Surrogate-model predictions

compound	method	remark	result
tetragonal La2O2Te(103)/rhombohedral RbErS2(10-14)	surrogate r2SCAN+rVV10	-	work of interfacial separation 1.03 J m⁻²
Fm-3m YSb(100) on I4/mcm Mo5Si3(100)	surrogate r2SCAN+rVV10	-	work of interfacial separation 2.37 J m⁻²
Pm-3m Fe4N(111) on Fm-3m CaF2(110)	surrogate r2SCAN+rVV10	this method failed a lab check: work of separation	work of interfacial separation 0.84 J m⁻²
tetragonal TiGa3(112)/orthorhombic PtGe2(010)	surrogate r2SCAN+rVV10	-	work of interfacial separation 2.13 J m⁻²
tetragonal Co2B(101)/hexagonal ZnO(0001)A	surrogate r2SCAN+rVV10	this method failed a lab check: work of separation	work of interfacial separation 2.02 J m⁻²
Pm-3m HoTl(111) on Pm-3m ErMg(110)	surrogate r2SCAN+rVV10	-	work of interfacial separation 2 J m⁻²
cubic BaMoO3(110)/rutile CoF2(100)	surrogate r2SCAN+rVV10	this method failed a lab check: work of separation	work of interfacial separation 1.89 J m⁻²
orthorhombic RbO(011)/monoclinic BiVO4(11-1)	surrogate r2SCAN+rVV10	-	work of interfacial separation 0.59 J m⁻²
CsCl-type TbZn(100)/B2 TbMg(110)	surrogate r2SCAN+rVV10	-	work of interfacial separation 1.73 J m⁻²
hexagonal WB2(0001)/hexagonal YGa2(11-20)	surrogate r2SCAN+rVV10	-	work of interfacial separation 3.76 J m⁻²
fcc Th(100)/tetragonal Ba2HfS4(001)	surrogate r2SCAN+rVV10	this method failed a lab check: work of separation	work of interfacial separation 1.05 J m⁻²
tetragonal Ta4N5(001)/orthorhombic Ba2ZnAs2(010)	surrogate r2SCAN+rVV10	this method failed a lab check: work of separation	work of interfacial separation 1.37 J m⁻²
rock-salt TbAs(100)/cubic ScPt3(110)	surrogate r2SCAN+rVV10	-	work of interfacial separation 2.75 J m⁻²
6H SiC(10-10)/orthorhombic OsP2(010)	surrogate r2SCAN+rVV10	-	work of interfacial separation 4.58 J m⁻²
hexagonal Mg(10-10)/trigonal CaZn2P2(0001)	surrogate r2SCAN+rVV10	this method failed a lab check: work of separation	work of interfacial separation 0.96 J m⁻²
I4/mcm Ir3Si(101) on Cmc21 WP2(010)	surrogate r2SCAN+rVV10	-	work of interfacial separation 3.17 J m⁻²
Cmc21 Ag2GeS3(100) on C2/c Y2GeO5(10-1)	surrogate r2SCAN+rVV10	-	work of interfacial separation 0.69 J m⁻²
Ca(001) on WSi2(110) (molybdenum disilicide structure)	surrogate r2SCAN+rVV10	this method has passed no lab check, and failed one on pairs that react	work of separation (WoS) 2.13 J m⁻²
hexagonal YB2(10-11)/cubic CdTe(111)B	surrogate r2SCAN+rVV10	this method failed a lab check: work of separation	work of interfacial separation 1.42 J m⁻²
Hf(0001) bonded to TaN-terminated ε-Fe2N-structured Ta2N(10−11)	surrogate r2SCAN+rVV10	this method has passed no lab check, and failed one on pairs that react	work of separation (WoS) 3.83 J m⁻²
I4/mmm Bi2O2Se(101) on Immm LiC(101)	surrogate r2SCAN+rVV10	-	work of interfacial separation 0.53 J m⁻²
P6/mmm YGa2(10-11) on Fd-3m Ge(100)	surrogate r2SCAN+rVV10	this method failed a lab check: work of separation	work of interfacial separation 1.65 J m⁻²
P6/mmm HfB2(10-11) on P4/mmm TaRu(101)	surrogate r2SCAN+rVV10	-	work of interfacial separation 5.19 J m⁻²
P63/mmc Nd(0001) on Pm-3m HfRu(110)	surrogate r2SCAN+rVV10	-	work of interfacial separation 2.98 J m⁻²
β-Ta2N(0001)/rhombohedral PrAlO3(0001)	surrogate r2SCAN+rVV10	this method failed a lab check: work of separation	work of interfacial separation 2.24 J m⁻²
A15 Nb3Au(110)/fcc Au(110)	surrogate r2SCAN+rVV10	-	work of interfacial separation 4.16 J m⁻²
rhombohedral BiI3(01-12)/tetragonal BaMoO4(001)	surrogate r2SCAN+rVV10	-	work of interfacial separation 0.35 J m⁻²
P63/mcm Zr5Si3(10-10) on Pm-3m ScPt(110)	surrogate r2SCAN+rVV10	-	work of interfacial separation 3.26 J m⁻²
anti-ThCr2Si2-type Gd2BiO2(001)/cubic YMg(111)	surrogate r2SCAN+rVV10	-	work of interfacial separation 2.68 J m⁻²
Fm-3m Pt(111) on P63/mmc Mg(0001)	surrogate r2SCAN+rVV10	-	work of interfacial separation 3.74 J m⁻²
orthorhombic CaTi2O4(001)/tetragonal YPO4(110)	surrogate r2SCAN+rVV10	this method failed a lab check: work of separation	work of interfacial separation 1.01 J m⁻²
orthorhombic Ti3B4(001)/orthorhombic CaTi2O4(010)	surrogate r2SCAN+rVV10	-	work of interfacial separation 3.36 J m⁻²